Estimates, from a fitted model

For each compound: ML-estimated E_g [eV]; ML-estimated polycrystalline shear modulus [GPa]; ML-estimated highest optical phonon frequency [wavenumbers]; ML-estimated low-frequency dielectric constant; ML-estimated coefficient of thermal conductivity [W/m·K]
LiCsGe2O5, 5.24, 26.5, 960, 7.1, 1.93
CuVKO4, 1.76, 25.6, 897, 9.0, 2.37
NaBr0.27Cl0.73, 7.62, 13.7, 183, 6.0, 3.09
RbLu7S11, 2.21, 29.5, 347, 13.6, 2.14
WY3Cl3O6, 3.67, 52, 775, 16.2, 1.86
Cs3Ti2AlO7, 4.40, 28.2, 908, 10.7, 1.19
Sr2ZnO2Cu2Se1.85Si0.15, 2.25, 39.5, 532, 17.7, 1.63
SnTl2SiTe4, 0.73, 9.3, 317, 42.0, 0.418